Values estimated by a neural network

With ML-r²SCAN+rVV10, we obtain for the Cu (001)/Y-terminated YB2 (11−21) interface (remark: this method failed a lab check) a work of interfacial separation per unit area of 2.56 J/m2.

Calculations on the Al (111)/corundum-type In2O3 (0001) interface with ML-r²SCAN+rVV10 (remark: this method failed a lab check) yield a work of interfacial separation per unit area of 1.52 J/m2.

With ML-r²SCAN+rVV10, we obtain for the Os (0001)/MoSi2 (101) interface (remark: this method failed a lab check) a work of interfacial separation per unit area of 4.65 J/m2.

Calculations on the Sn (100)/Ta2B (101) interface with ML-r²SCAN+rVV10 (remark: this method failed a lab check) yield a work of interfacial separation per unit area of 2.99 J/m2.

With ML-r²SCAN+rVV10, we obtain for the NiAl (110)/rutile-type TiO2 (100) interface (remark: this method failed a lab check) a work of interfacial separation per unit area of 0.83 J/m2.

Calculations on the Zr (0001)/corundum-type Al2O3 (01−12) interface with ML-r²SCAN+rVV10 (remark: this method failed a lab check) yield a work of interfacial separation per unit area of 2.13 J/m2.

With ML-r²SCAN+rVV10, we obtain for the Rh (111)/Ta2O5 (100) interface (remark: this method failed a lab check) a work of interfacial separation per unit area of 1.27 J/m2.

Calculations on Ta(110) on YF3(111) (β-YF3 structure) with ML-r²SCAN+rVV10 (remark: this method failed a lab check) yield a work of interfacial separation per unit area of 1.00 J/m2.

With ML-r²SCAN+rVV10, we obtain for Cu(111) on TiO2-ended BaTiO3(001) (cubic perovskite structure) (remark: this method failed a lab check) a work of interfacial separation per unit area of 1.22 J/m2.

Calculations on the Au (001)/BaWO4 (101) interface with ML-r²SCAN+rVV10 (remark: this method failed a lab check) yield a work of interfacial separation per unit area of 0.48 J/m2.

Calculations on the Ta (110)/HfC (001) interface with ML-r²SCAN+rVV10 (remark: this method failed a lab check) yield a work of interfacial separation per unit area of 3.47 J/m2.

Calculations on Zn(0001) on BaF2(110) (fluorite structure) with ML-r²SCAN+rVV10 (remark: this method failed a lab check) yield a work of interfacial separation per unit area of 0.40 J/m2.

Calculations on the Tl (0001)/NaCl (001) interface with ML-r²SCAN+rVV10 (remark: this method failed a lab check) yield a work of interfacial separation per unit area of 0.26 J/m2.

Calculations on the Be (0001)/α-silicon nitride-type Si3N4 (0001) interface with ML-r²SCAN+rVV10 (remark: this method failed a lab check) yield a work of interfacial separation per unit area of 1.92 J/m2.

Calculations on the Al3Sc (111)/MoC (10−11) interface with ML-r²SCAN+rVV10 (remark: this method failed a lab check) yield a work of interfacial separation per unit area of 3.19 J/m2.

Calculations on the Ni (111)/Ta2C (0001) interface with ML-r²SCAN+rVV10 (remark: this method failed a lab check) yield a work of interfacial separation per unit area of 5.60 J/m2.

Calculations on Na(110) on NbC(110) (rock salt structure) with ML-r²SCAN+rVV10 (remark: this method failed a lab check) yield a work of interfacial separation per unit area of 1.69 J/m2.

Calculations on the Ni (001)/Ta2C (01−11) interface with ML-r²SCAN+rVV10 (remark: this method failed a lab check) yield a work of interfacial separation per unit area of 4.52 J/m2.

Calculations on the TiAl (101)/Ti2N (110) interface with ML-r²SCAN+rVV10 (remark: this method failed a lab check) yield a work of interfacial separation per unit area of 3.16 J/m2.

With ML-r²SCAN+rVV10, we obtain for the Ag (001)/MgF2 (101) interface (remark: this method failed a lab check) a work of interfacial separation per unit area of 0.46 J/m2.

With ML-r²SCAN+rVV10, we obtain for the Os (0001)/Pt2Si (101) interface (remark: this method failed a lab check) a work of interfacial separation per unit area of 3.48 J/m2.

Calculations on the Co (0001)/RuO2 (110) interface with ML-r²SCAN+rVV10 (remark: this method failed a lab check) yield a work of interfacial separation per unit area of 2.59 J/m2.

Calculations on the In (101)/YSi (111) interface with ML-r²SCAN+rVV10 (remark: this method failed a lab check) yield a work of interfacial separation per unit area of 1.45 J/m2.

With ML-r²SCAN+rVV10, we obtain for the Cu (111)/Zr-terminated ZrB2 (0001) interface (remark: this method failed a lab check) a work of interfacial separation per unit area of 4.09 J/m2.

Calculations on the Sr (111)/ZnGa2O4 (001) interface with ML-r²SCAN+rVV10 (remark: this method failed a lab check) yield a work of interfacial separation per unit area of 1.89 J/m2.

With ML-r²SCAN+rVV10, we obtain for the Mo (110)/C54-type TiSi2 (111) interface (remark: this method failed a lab check) a work of interfacial separation per unit area of 4.18 J/m2.

With ML-r²SCAN+rVV10, we obtain for the Al3Sc (111)/YF3 (010) interface (remark: this method failed a lab check) a work of interfacial separation per unit area of 0.41 J/m2.

Calculations on Ba(110) on LiCl(110) (rock salt structure) with ML-r²SCAN+rVV10 (remark: this method failed a lab check) yield a work of interfacial separation per unit area of 0.41 J/m2.

With ML-r²SCAN+rVV10, we obtain for Rh(111) on MoC(10−10) (tungsten carbide structure) (remark: this method failed a lab check) a work of interfacial separation per unit area of 5.22 J/m2.

With ML-r²SCAN+rVV10, we obtain for Al(001) on CoSi2(111) (fluorite structure) (remark: this method failed a lab check) a work of interfacial separation per unit area of 2.55 J/m2.

With ML-r²SCAN+rVV10, we obtain for the Ir (001)/HfGeO4 (001) interface (remark: this method failed a lab check) a work of interfacial separation per unit area of 1.63 J/m2.

Calculations on the Pb (111)/MoB (112) interface with ML-r²SCAN+rVV10 (remark: this method failed a lab check) yield a work of interfacial separation per unit area of 1.68 J/m2.